Crystal, Symmetry, Case, Method, Formation energy [eV]
Mg3AgZn2, Cmmm, "neutral missing Mg atom, Mg-rich regime", ML-r2SCAN meta-GGA, 0.69